Estimated by a model fitted to DFT

estimated DFT-HSE06 predicts that a silver–silicon defect pair (Ag_Al–Si_Al) in AlN has a binding energy Eb (positive = bound) for Ag_Al²⁻ + Si_Al¹⁺ ⇌ (Ag_Al-Si_Al)¹⁻ of 1.21 eV.

estimated DFT-HSE06 predicts that Ag on Hf's site next to interstitial O in monoclinic HfO2 (space group P21/c) has a binding energy Eb (positive = bound) for Ag_Hf²⁻ + Oᵢ⁰ ⇌ (Ag_Hf-Oᵢ)²⁻ of 0.79 eV.

surrogate DFT-HSE06 predicts that F on O's site next to Se on O's site in theta-Al2O3 (space group C2/m) has a binding energy Eb (positive = bound) for neutral pair from neutral constituents of 0.59 eV.

ML-estimated DFT-HSE06 gives a nickel–silicon defect pair (Niᵢ–Siᵢ) in Si a binding energy Eb (positive = bound) for neutral pair from neutral constituents of 0.79 eV.

surrogate DFT-HSE06 gives a phosphorus–nickel defect pair (P_C–Niᵢ) in 4H-CSi (space group P6₃mc) a binding energy Eb (positive = bound) for P_C¹⁺ + Niᵢ⁰ ⇌ (P_C-Niᵢ)¹⁺ of 0.16 eV.